Machine-learning estimates, not calculations

We ran ML-hybrid DFT (HSE06) on a barium–strontium defect pair (Ba_Zn–Sr_Zn) in B4 ZnO and found that its binding energy (positive if they attract) (between neutral defects) is 0.02 eV.
When migration of the rhenium interstitial in diamond-cubic Si (q = +3) is calculated with surrogate DFT (r2SCAN), the migration barrier is 1.68 eV.
We ran ML-predicted hybrid DFT (HSE06) on a chlorine–selenium defect pair (Cl_O–Se_O) in monoclinic ZrO2 [P2_1/c] and found that its binding energy (positive if they attract) (Fermi level at the host's own trapped hole's level) is -0.65 eV.
We ran surrogate DFT (r2SCAN) on migration of the Te_N–V_N pair in WC-type TaN and found that its migration barrier is 5.61 eV.
When As on In's site next to Si on P's site in zinc-blende InP [F-43m] is calculated with surrogate hybrid DFT (HSE06), the binding energy (positive if they attract) (As_In(+2) + Si_P(-1) → As_In–Si_P(+1)) is 1.21 eV.
When C on Al's site next to Mn on Al's site in wurtzite AlN [P63mc] is calculated with ML-predicted hybrid DFT (HSE06), the binding energy (positive if they attract) (between neutral defects) is 2.81 eV.
We ran ML-estimated hybrid DFT (HSE06) on a magnesium–chlorine defect pair (Mg_Ti–Cl_i) in rutile TiO2 (remark: shallow levels aren't counted) and found that its transition level above valence band (-1/-2) is 2.18 eV.
We ran ML-predicted hybrid DFT (HSE06) on a tin–carbon defect pair (Sn_Si–C_i) in quartz (SiO2) [P3_221] (remark: shallow levels aren't counted) and found that its transition level above valence band (0/-1) is 5.18 eV.
When N migration by the vacancy mechanism in SiC [F-43m] (3C, on C's site, paired with a vacancy of C, charge 0) is calculated with estimated DFT (r2SCAN), the migration barrier is 3.88 eV.
When a scandium–hydrogen defect pair (Sc_Mg–H_i) in MgO [Fm-3m] is calculated with ML-hybrid DFT (HSE06), the binding energy (positive if they attract) (between neutral defects) is 3.23 eV.
When migration of the Zr_Be–V_Be pair in wurtzite BeO (q = 0) is calculated with estimated hybrid DFT (HSE06), the migration barrier is 2.47 eV.
When a carbon–lithium defect pair (C_Si–Li_Ge) in zinc-blende Si0.5Ge0.5 (ordered alloy structure) is calculated with estimated hybrid DFT (HSE06), the binding energy (positive if they attract) (C_Si(0) + Li_Ge(-2) → C_Si–Li_Ge(-2)) is 0.62 eV.
When a barium–nickel defect pair (Ba_Ge–Ni_i) in rutile GeO2 is calculated with ML-hybrid DFT (HSE06), the binding energy (positive if they attract) (Ba_Ge(-2) + Ni_i(+2) → Ba_Ge–Ni_i(0)) is 2.28 eV.
We ran ML-predicted DFT (r2SCAN) on migration of the silver interstitial in orthorhombic Si2N2O (q = -1) and found that its migration barrier is 0.44 eV.
We ran ML-hybrid DFT (HSE06) on a silver–vacancy defect pair (Ag_B–V_N) in h-BN and found that its binding energy (positive if they attract) (Ag_B(-1) + v_N(+1) → Ag_B–v_N(0)) is 5.55 eV.
We ran ML-estimated hybrid DFT (HSE06) on a carbon–rhenium defect pair (C_O–Re_Ce) in ceria (CeO2) (remark: shallow levels aren't counted) and found that its transition level above valence band (-1/-2) is 3.43 eV.
We ran ML-DFT (r2SCAN) on migration of the yttrium interstitial in zinc-blende GaAs (q = +1) and found that its migration barrier is 1.37 eV.
When a carbon–nitrogen defect pair (C_N–N_Ga) in wurtzite GaN [P6_3mc] is calculated with estimated hybrid DFT (HSE06), the binding energy (positive if they attract) (C_N(-1) + N_Ga(+1) → C_N–N_Ga(0)) is 2.07 eV.
We ran estimated hybrid DFT (HSE06) on a niobium–potassium defect pair (Nb_Hf–K_i) in monoclinic HfO2 [P2_1/c] and found that its binding energy (positive if they attract) (Nb_Hf(+1) + K_i(+1) → Nb_Hf–K_i(+2)) is -0.06 eV.
We ran surrogate hybrid DFT (HSE06) on an arsenic–fluorine defect pair (As_S–F_S) in molybdenite (MoS2) [P6_3/mmc] (remark: shallow levels aren't counted) and found that its transition level below conduction band (0/-1) is 0.44 eV.
We ran ML-hybrid DFT (HSE06) on a potassium–lithium defect pair (K_i–Li_i) in ordered Hf0.5Zr0.5O2 [Pc] (ordered alloy structure) and found that its binding energy (positive if they attract) (Fermi level at the host's own trapped hole's level) is -0.05 eV.
We ran surrogate hybrid DFT (HSE06) on migration of the tungsten interstitial in zinc-blende GaP (q = +1) and found that its migration barrier is 1.3 eV.
When Pt migration by the interstitial mechanism in ZrSiO4 [I41/amd] (zircon-type, charge +4) is calculated with ML-DFT (r2SCAN), the migration barrier is 1.36 eV.
When a barium–copper defect pair (Ba_Ga–Cu_Ga) in zinc-blende GaSb [F-43m] is calculated with ML-hybrid DFT (HSE06), the binding energy (positive if they attract) (between neutral defects) is 0.35 eV.